# Surrogate-model predictions for materials that may not exist

K2MnCl9 in P6_3/mmc; ML-r²SCAN; shear modulus 6 GPa
YNiGe in P4/nmm; ML-r²SCAN; bulk modulus 104 GPa
cubic Li2Te(111) covered by InSe(0001) [P-6m2]; ML-r²SCAN+rVV10 with HSE06 band edges; valence offset (film less substrate) -1.0 eV
RbCsTa2Se2O12 in Imm2, (011) surface; ML-r²SCAN; surface energy 0.8 J/m2
glassy 83.2SnO2–8.1In2O3–8.6MgO (mol%); ML-r²SCAN (remark: a learned potential made the glass); static dielectric constant 15
Ca6Ta2PtAu3 in R-3m; ML-r²SCAN+rVV10; bulk modulus 54 GPa
N0.6Hf0.4O2.3 on Ge; ML-r²SCAN with hybrid band edges (remark: a learned potential made the glass; this method failed a lab check); electron barrier 2.4 eV
Nb5Se2 in I4/mmm, V(Nb)^0, Nb-rich limit; ML-r²SCAN; defect formation energy 1.6 eV
cadmium sulfide (CdS) in F-43m, H(i); an ML model of the study of a defect (r²SCAN, against HSE06's band edges) (remark: further charges may be stable); defect's formation energy in mid-gap, under the growth that favours it 1.2 eV
CsGaGeO4 in P63; ML-r²SCAN (remark: without LO-TO splitting); top optical phonon 908 cm-1
Ga2Mn2O7 in Fd-3m, Ga migration by the interstitial mechanism, charge: 3, path: the easiest; ML-HSE06 on a learned potential's paths; migration barrier 1.1 eV
triclinic bismuth tantalate, Pd(i); an ML model of the study of a defect (r²SCAN, against HSE06's band edges) (remark: further charges may be stable); defect's formation energy in mid-gap, under the growth that favours it 2.3 eV
AgAlP2Se6 in C2, evaluated at temperature T = 300 K; ML-r²SCAN; isotopically pure lattice thermal conductivity 0.8 W/(m K)
Ga3Cu3Sn4Ge2P12 in I-4; ML-r²SCAN; electronic permittivity by r2SCAN 13
tin (Sn) in Fd-3m, dilute Ir solute; ML-r²SCAN; heat of solution from its element 1.2 eV
InP/In0.625Al0.375As0.875P0.125 heterojunction on ZnS0.8125Se0.1875(110); ML-HSE06+SOC (remark: this method failed a lab check); electron barrier from the first layer into the second 0.1 eV
ZnGa2CuF9 in Cc, (010) surface; ML-r²SCAN; ionization energy 5.6 eV
MnAg9Mo2 in P4/mmm; ML-r²SCAN; predicted band gap 0.0 eV
K2Ba2Mo3O12 in P41; ML-r²SCAN+U; energy of formation -2.5 eV/atom
RhGaAl4 in I4_1/amd; ML-r²SCAN; energy of formation -0.5 eV/atom
(001) UCr2Si2 surface in I4/mmm; ML-RPBE; adsorption energy of OH by RPBE -1.6 eV
tetragonal CuInS2(101) covered by cubic KCl(100); ML-r²SCAN+rVV10 with HSE06 band edges; valence offset (film less substrate) -2.5 eV
Na7O2(PO4) in Cc; ML-r²SCAN; predicted band gap 2.6 eV
(11-23) Ba4ZnSi3 surface in R-3m; ML-r²SCAN; work function 2.4 eV